orthorhombic barium neptunium oxide Ba2Np2O7 (space group Imma)
functional: ML-r²SCAN+U and HSE06
electronic part of the relative permittivity (εel): 4.10

Ti4WO11 (space group P21/m)
functional: ML-r2SCAN
r2SCAN electronic dielectric constant: 5.97

tetragonal As20 Ge4 Hg5 Mg5 Si6 (space group I-4)
functional: ML-r²SCANh
electronic part of the relative permittivity (εel): 11.4

monoclinic Cd9 Mn3 S4 Te12 Tl8 (space group C2)
functional: ML-r2SCAN
r2SCAN electronic dielectric constant: 9.1

triclinic Bi2 Br1 Rh1 Se4 (space group P-1)
functional: ML-r2SCAN
electronic part of the relative permittivity (εel): 13.7

monoclinic Ag3 Na6 S8 Se4 Ta3 (space group P2)
functional: ML-r2SCAN
r2SCAN electronic dielectric constant: 4.16

monoclinic sodium orthotellurate (space group P21/c)
functional: ML-r²SCAN+U and HSE06
electronic part of the relative permittivity (εel): 2.71

Zn3AsBr3 (space group Pm)
functional: ML-r²SCAN and r²SCAN+rVV10
electronic part of the relative permittivity (εel): 4.75

orthorhombic C1 Ca1 Cl1 In1 O4 (space group Pna21)
functional: ML-HSE06
electronic part of the relative permittivity (εel): 3.03

orthorhombic cesium niobium oxide Cs3NbO4 (space group Pnma)
functional: ML-r²SCAN and r²SCAN+rVV10
electronic part of the relative permittivity (εel): 2.89

C6H12Cl2MnN4O2 (space group P21/c)
functional: ML-HSE06
electronic part of the relative permittivity (εel): 2.58

Tl3La2AcSe6 (space group C2/m)
functional: ML-HSE06
electronic part of the relative permittivity (εel): 6.74

cubic Cl1 Na4 O12 Sc3 Si3 (space group P-43n)
functional: ML-r2SCAN
electronic part of the relative permittivity (εel): 2.56

trigonal Ca10 Mg1 Se10 Te1 (space group P3c1)
functional: ML-r2SCAN
r2SCAN electronic dielectric constant: 5.18

monoclinic F5 H9 N3 Pa1 (space group P21/c)
functional: ML-r²SCAN and r²SCAN+rVV10
electronic part of the relative permittivity (εel): 2.51

CsCd4Fe5S12 (space group P1)
functional: ML-r2SCAN
electronic part of the relative permittivity (εel): 6.62

tetragonal indium aluminum nitride InAl4N5 (space group I-4)
functional: ML-HSE06, on the structure from r²SCAN
electronic contribution to the relative permittivity at the HSE06 level: 4.52

rhombohedral As3 O12 Sb1 Ti1 (space group R3c)
functional: ML-HSE06
electronic part of the relative permittivity (εel): 3.13

Ba2MgO3 (space group C2/c)
functional: ML-r2SCAN
r2SCAN electronic dielectric constant: 3.69

tetragonal Mo8 Nd8 O7 S21 (space group I41/a)
functional: ML-PBEsol+U
electronic part of the relative permittivity (εel): 10.8

monoclinic actinium copper oxide Ac4Cu2O7 (space group C2/m)
functional: ML-r2SCAN
electronic part of the relative permittivity (εel): 4.78

Cu2RuPtF12 (space group P-1)
functional: ML-HSE06
electronic part of the relative permittivity (εel): 2.94

monoclinic C12H10Br2O3 (space group Pm)
functional: ML-HSE06
electronic part of the relative permittivity (εel): 2.85

trigonal H4 O15 S5 U6 (space group P3112)
functional: ML-HSE06
electronic part of the relative permittivity (εel): 4.86